Surrogate-model predictions

surrogate HSE run on c-In2O3, substitutional C impurity at the O site neighboring a substitutional Te impurity at the O site finished: complex binding energy (Fermi level at the host's own trapped hole's level, positive means attraction) = -4.28 eV
estimated HSE run on alpha-GaN, substitutional Cl impurity at the N site neighboring a substitutional Sn impurity at the Ga site finished: complex binding energy (Fermi energy at mid-gap, positive means attraction) = -1.42 eV
surrogate HSE run on w-AlN, substitutional Ba impurity at the Al site neighboring a N self-interstitial finished: complex binding energy ((Ba_Al–N_i)^{+2} from Ba_Al^{+1} + N_i^{+1}, positive means attraction) = 1.69 eV
ML-estimated HSE run on HfO2 (space group Pca21), Cu on Hf's site next to a vacancy of O finished: complex binding energy ((Cu_Hf–Vac_O)^{+1} from Cu_Hf^{-1} + Vac_O^{+2}, positive means attraction) = 1.73 eV
estimated HSE run on baddeleyite (O2Zr), substitutional P impurity at the Zr site neighboring a F interstitial finished: complex binding energy ((P_Zr–F_i)^{-2} from P_Zr^{-1} + F_i^{-1}, positive means attraction) = 0.36 eV
surrogate HSE run on C-type O3Y2, substitutional C impurity at the O site neighboring an O self-interstitial finished: complex binding energy ((C_O–O_i)^{+4} from C_O^{+6} + O_i^{-2}, positive means attraction) = 4.78 eV
surrogate HSE run on β-Si3N4 (space group P63/m), interstitial Be next to interstitial H finished: complex binding energy ((Be_i–H_i)^{+3} from Be_i^{+2} + H_i^{+1}, positive means attraction) = -1.27 eV
ML-HSE run on α-quartz GeO2 (space group P3121), B on Ge's site next to P on Ge's site finished: complex binding energy (Fermi energy at mid-gap, positive means attraction) = 0.82 eV
ML-HSE run on cubic GaSb, substitutional Cl impurity at the Sb site neighboring a substitutional Zr impurity at the Ga site finished: complex binding energy ((Cl_Sb–Zr_Ga)^{0} from Cl_Sb^{0} + Zr_Ga^{+1} + e⁻, positive means attraction) = 0.72 eV
ML-estimated HSE run on 4H-CSi, substitutional Bi impurity at the Si site neighboring a Ni interstitial finished: complex binding energy (neutral defects, positive means attraction) = 0.57 eV
ML-estimated HSE run on β-Ga2O3 (space group C2/m, No. 12), substitutional Se impurity at the O site neighboring a substitutional Ti impurity at the Ga site finished: complex binding energy ((Se_O–Ti_Ga)^{+3} from Se_O^{+2} + Ti_Ga^{+1}, positive means attraction) = -0.79 eV
ML-HSE run on α-quartz SiO2 (space group P3221), Sc on Si's site next to interstitial F finished: complex binding energy (neutral defects, positive means attraction) = 1.67 eV
estimated HSE run on ZB AsGa, substitutional I impurity at the As site neighboring an As vacancy defect finished: complex binding energy ((I_As–Vac_As)^{+1} from I_As^{+2} + Vac_As^{-1}, positive means attraction) = 1.05 eV
surrogate HSE run on HfSiO4 (space group I41/amd), Hf on O's site next to interstitial Cl finished: complex binding energy (neutral defects, positive means attraction) = 2.63 eV
ML-HSE run on 2H-MoS2 (space group P6_3/mmc, No. 194), substitutional Zn impurity at the Mo site neighboring a S vacancy defect finished: complex binding energy ((Zn_Mo–Vac_S)^{-3} from Zn_Mo^{-2} + Vac_S^{-1}, positive means attraction) = 0.35 eV
ML-HSE run on C (space group Fd-3m, No. 227), C vacancy neighboring a K interstitial finished: complex binding energy ((Vac_C–K_i)^{-1} from Vac_C^{-2} + K_i^{+1}, positive means attraction) = 7.03 eV